Surrogate-model predictions

ferroelectric orthorhombic HfO2, nearest-neighbour configuration of Ti on the Hf sublattice and Ta at a site normally held by Hf by ML-predicted HSE06 → binding energy associated with Ta_Hf(+1) + Ti_Hf(0) → Ta_Hf–Ti_Hf(+1) 0.15 eV
zinc-blende InP [F-43m], first-neighbour pair formed by Al substituting for In and substitutional Ga on the P site by ML-HSE06 (remark: shallow levels aren't counted) → charge transition level (+2/+1) below the conduction band minimum 1.28 eV
silicon, nearest-neighbour pair of Pd at a site normally held by Si and Al occupying one Si site by ML-predicted HSE06 (remark: shallow levels aren't counted) → transition level below conduction band (0/-1) 0.45 eV
α-quartz SiO2 [P3221], Y_Si-Li_i pair by ML-predicted HSE06 (remark: shallow levels aren't counted) → 0/-2 level, VBM-referenced 7.44 eV
wurtzite AlN, I substituting for N paired with the Hf_Al substitutional defect at nearest-neighbour distance by surrogate HSE06 → binding energy (positive if they attract) (Fermi level at mid-gap) -1.07 eV
4H-SiC [P63mc], substitutional Al on the Si sublattice next to an extra, interstitial F atom by ML-predicted HSE06 → binding energy (positive if they attract) (Al_Si(-1) + F_i(-1) → Al_Si–F_i(-2)) -0.27 eV
wurtzite GaN, nearest-neighbor pair of the Ga vacancy and substitutional Hf on the Ga sublattice by ML-estimated HSE06 (remark: shallow levels aren't counted) → E(0/-1) − E_VBM 1.38 eV
α-Al2O3, Fe atom occupying an Al site paired with a F interstitial by surrogate HSE06 → pair binding energy (Fe_Al(+1) + F_i(+1) → Fe_Al–F_i(+2)) 0.01 eV
bixbyite In2O3 [Ia-3], Be_In-Si_In complex by ML-estimated HSE06 → stabilization energy of the pair in Be_In(-1) + Si_In(+1) → Be_In–Si_In(0) 0.64 eV
c-BN, interstitial Ni beside Ta at a B site by ML-HSE06 (remark: shallow levels aren't counted) → energy of the +2/+1 transition above the valence band top 2.8 eV
In0.5Ga0.5As, with In and Ga in alternate (001) planes (the real alloy is mostly random), Ba on Ga's site next to Be on In's site by surrogate HSE06 (remark: shallow levels aren't counted) → 0/-1 level below the conduction band minimum 0.16 eV
Hf0.5Zr0.5O2 in hafnia's polar orthorhombic form, with Hf and Zr in alternate (001) planes, one F atom in an interstitial position next to Sr on the Hf sublattice by surrogate HSE06 (remark: shallow levels aren't counted) → position of the -1/-3 level above the VBM 1.86 eV